Estimates, from a fitted model

ML-estimated forbidden gap [electron-volts]:
Na0.2Li0.8TaO3: 4.31
Ba2La0.9Ca0.1NbO6: 3.96
RbK5Te3: 2.40
AgPrSrS3 (Pnma, #62): 2.50
Al0.59In0.41P: 2.33
Sb2Se0.28S2.72 (Pnma, #62): 1.55
H8C2S2BrN4Cl3: 3.92
Cu2Zn0.51Cd0.49SnS4: 1.40
Cd0.95S0.95Ga0.05P0.05: 2.32
CoLiKS2: 1.76
CdCu3CaO4: 1.63
BaGaInS4: 3.49
BaSr2O6: 4.18
Li2Si2Hg3Te8: 1.11
Tl2Hg2.7Cd0.3S4: 1.97
Hg2InScTe5: 0.85
Cd2AgSbS4: 2.04
Cs2CoSe2O6 (R-3m, #166): 3.55
Ni1.5Mn1.5P2O8: 4.12
H18Pd2C3I7N9 (C2/c, #15): 2.01
Na0.7Li0.3ZnN: 1.69
Al2C3N6: 4.70
Cu2PdGeO1.7Se2.3: 1.28
Gd1.8Lu0.2FeCrO6: 1.95